{"formula": "lanthanum monotelluride/β-Ga2O3(010) contact", "xc": "ML-r²SCAN", "interface energy [J/m²]": -1.1}
{"formula": "HfZn2/germanium(100) contact", "xc": "ML-r²SCAN", "interface energy [J/m²]": 0.5}
{"formula": "NbRh3/gallium arsenide (110) contact", "xc": "ML-r²SCAN", "interface energy [J/m²]": 0.7}
{"formula": "WIr/cadmium sulfide (0001) contact", "xc": "ML-r²SCAN", "interface energy [J/m²]": 1.3}